Machine-learning estimates, not calculations

formula & case & functional & binding energy (positive if they attract) (between neutral defects) [eV] \\
\hline
monoclinic hafnia & silicon–carbon defect pair (Si_{Hf}–C_{Hf}) & estimated HSE06 & 1.17 \\